Machine-learning estimates, not calculations

crystal & theory & remark & work of separation [J/m²] \\
\hline
P63/mmc Co(0001) on P6/mmm HfB2(11-20) & estimated r2SCAN+rVV10 & - & 4.2 \\
C2/m Pt3Si(110) on Pnnm CrB4(001) & estimated r2SCAN+rVV10 & - & 3.88 \\
cubic ThP(100) on top of cubic LiGa(110) & estimated r2SCAN+rVV10 & - & 1.18 \\
P4/mmm MnIr(110) on Pbcn W2C(101) & estimated r2SCAN+rVV10 & - & 4.49 \\
Al(001) on YPO4(100) (zircon structure) & estimated r2SCAN+rVV10 & this method failed a lab check: a work of adhesion's change between two substrates & 0.77 \\
cubic Ag(110) on top of tetragonal Ta$_{3}$B$_{2}$(110) & estimated r2SCAN+rVV10 & - & 2.89 \\
TiSi$_{2}$(001) [Cmcm] on top of rhombohedral Ni$_{3}$C(10-14) & estimated r2SCAN+rVV10 & - & 4.1 \\
hexagonal Ti$_{3}$SiC$_{2}$(0001) on top of hexagonal AlB$_{2}$(10-11) & estimated r2SCAN+rVV10 & - & 4.26 \\